# Predictions of a model fitted to DFT for possibly hypothetical materials (not simulated directly)

Pd2ZrS4 (P4_122); ML-r²SCAN; electron eff. mass (ab plane) 0.65 m0
K2SnTe3O12 (R-3m); ML-r²SCAN; electron eff. mass (ab plane) 0.34 m0
NdNb3V4O12 (R-3); ML-r2SCAN+U; electron eff. mass (ab plane) 8.4 m0
NaAgCdTe2 (P3m1); ML-r2SCAN+rVV10; electron eff. mass (ab plane) 0.098 m0
Na4LaCe3S8 (R-3m); ML-r²SCAN; electron eff. mass (ab plane) 4.5 m0
Au2InAlS4 (I-42m); ML-r²SCAN; electron eff. mass (ab plane) 0.155 m0
BIrSbO6 (P4_2nm); ML-r2SCAN+U; electron eff. mass (ab plane) 5.9 m0
HgSnS (P3m1); ML-r2SCAN+rVV10; electron eff. mass (ab plane) 0.249 m0
CsBrF2 (R-3m); ML-r²SCAN; electron eff. mass (ab plane) 2.29 m0
Ag2BaO4 (I4_1/a); ML-r²SCAN; electron eff. mass (ab plane) 5.4 m0
YCoSeO6 (P-31c); ML-r2SCAN+U; electron eff. mass (ab plane) 3.3 m0
H8IN2Cl (R-3m); ML-r2SCAN+rVV10; electron eff. mass (ab plane) 0.41 m0
Rb3KTe2 (R-3c); ML-r2SCAN+rVV10; electron eff. mass (ab plane) 0.31 m0
Rb5PtN2I (P4/mmm); ML-r2SCAN+rVV10; electron eff. mass (ab plane) 1.68 m0
HfTa(VO4)3 (R3c); ML-r²SCAN; electron eff. mass (ab plane) 1.64 m0
CsCe(SO4)2 (P-3); ML-r2SCAN+U; electron eff. mass (ab plane) 33 m0
YI2F (R3m); ML-r2SCAN+rVV10; electron eff. mass (ab plane) 0.96 m0
KNpS2 (R-3m); ML-r2SCAN+rVV10; electron eff. mass (ab plane) 0.42 m0
LiGdTe2 (R-3m); ML-r2SCAN+rVV10; electron eff. mass (ab plane) 0.40 m0
In2Cu2Hg4P2S15 (I-4); ML-r²SCAN; electron eff. mass (ab plane) 0.215 m0
Co5As3P2O20 (R-3m); ML-r2SCAN+U; electron eff. mass (ab plane) 11.5 m0
KLaS2 (R-3m); ML-r2SCAN+rVV10; electron eff. mass (ab plane) 0.64 m0
SrSm2Sc2O7 (I4/mmm); ML-r²SCAN; electron eff. mass (ab plane) 0.62 m0
BiCoSc2O6 (R3); ML-r2SCAN+U; electron eff. mass (ab plane) 5.0 m0